# Neural-network predictions for materials that may not exist (not simulated directly)

| Compound | Symmetry | System | Method | Result |
|---|---|---|---|---|
| Rb<sub>6</sub>Na<sub>2</sub>Cr<sub>2</sub>PbO<sub>18</sub> | P-1, #2 | (-111) slab, from the bulk band edges | ML-HSE06 | VBM depth below vacuum 5.89 eV |
| Ac3YAg4Te8 | C2/c | - | ML-DD-RSH-CAM with spin-orbit coupling | predicted band gap E<sub>g</sub> 1.61 eV |